ML estimates for known or invented materials (not simulated directly).

With ML-r2SCAN, we obtain for the NbNi₃/Ge(110) interface an interface energy of 0.7 J/m².
Calculations on a (001)-oriented monoclinic PtNb₃Ta₆ surface (space group P2₁/m, No. 11) with ML-r2SCAN yield a work function of 4.3 eV.
With ML-r2SCAN, we obtain for langasite-type Ba₃Zn₃TeO₁₄P₂ a static dielectric constant of 11.
Calculations on Rh(001) on a La-terminated La₂SiO₅(010) substrate with ML-r2SCAN+rVV10 (remark: this method failed a lab check) yield a work of separation of 1.3 J/m².
With ML-r2SCAN with HSE06's shift, we obtain for amorphous In–Al–S (10 at.% In, 3 at.% Al and 87 at.% S) (remark: a learned potential made the glass; this method failed a lab check) a predicted Tauc gap of 2.1 eV.
With ML-r2SCAN+rVV10, we obtain for amorphous Ta51Cu39Bi10 oxide (remark: a learned potential made the glass) a Young's modulus of 82 GPa.
With ML-r2SCAN, we obtain for the CrB₂/AlGaN₂(101̄0) interface an interface energy of 2.4 J/m².
Calculations on rhombohedral CaP₂Se₃S₃ (space group R3, No. 146) with ML-r2SCAN+rVV10 yield a mean electron effective mass of 1.4 electron masses.
With ML-r2SCAN, we obtain for crystalline WYC2 on amorphous ZrO2 (remark: a learned potential made the glass) a unrelaxed work of separation of 2.9 J/m².
With ML-r2SCAN on a learned potential's paths, we obtain for Sbᵢ migration in tetragonal Ac₄SbS₃ (space group I4/mmm, No. 139) (path: the easiest) a migration barrier of 0.6 eV.
Calculations on orthorhombic Na₂As₃ (space group Immm, No. 71) with ML-r2SCAN+rVV10 yield a formation energy of -0.4 eV per atom.
Calculations on monoclinic ScOF (space group P2₁/m, No. 11) with ML-r2SCAN yield a formation energy of -3.9 eV per atom.